Surrogate-model predictions

{"compound": "4H-SiC", "system": "complex of substitutional Ag on the Si sublattice and Sc replacing a Si atom", "method": "surrogate HSE06", "binding energy of the -4 complex [eV]": -1.18}
{"compound": "monoclinic HfO2", "system": "single N interstitial as a nearest neighbour of one Y atom in place of a host Hf atom", "method": "ML-estimated HSE06", "energy released by the reaction Y_Hf(-1) + N_i(-3) → Y_Hf–N_i(-4) [eV]": -0.35}
{"compound": "wurtzite GaN", "system": "Ag at a site normally held by Ga adjacent to Si at a site normally held by Ga", "method": "ML-estimated HSE06", "pair binding energy at total charge -1 [eV]": 1.08}
{"compound": "diamond cubic silicon", "space_group": "Fd-3m", "system": "vanadium interstitial defect complexed with a substitutional bismuth atom", "method": "surrogate hybrid DFT (HSE06)", "binding energy of the complex (Bi_{Si}• + vanadium_{i}× ⇌ (Bi_{Si}–vanadium_{i})•, isolated defects minus complex) [eV]": 0.25}